Surrogate-model predictions

- YGe3 (021) (Cmcm) on CaSnF6 (11-20) (R-3): estimated r2SCAN+rVV10 (remark: this method failed a lab check: work of separation) work of separation 0.75 J/m²
- CoSn (0001) (P6/mmm) on zirconium silicon sulfide (001) (P4/nmm): estimated r2SCAN+rVV10 work of separation 1.41 J/m²